| compound | space group | functional | optical reflectivity R at 633 nm [%] |
|---|---|---|---|
| Ag9Al2Sn | P4/mmm | ML-r²SCAN | 83 |
| Au2Cu | R-3m | ML-r²SCAN | 77 |
| La3Pd7Si4 | C2/m | ML-r²SCAN | 50 |
| Ge2SbS | Cm | ML-r2SCAN+rVV10 | 50 |